Estimated by a model fitted to DFT

cubic Y2O3, vacant O site beside Mn at an Y site
functional: ML-predicted HSE06
energy released by the reaction Mn_Y(-2) + v_O(0) → Mn_Y–v_O(-2): 0.74 eV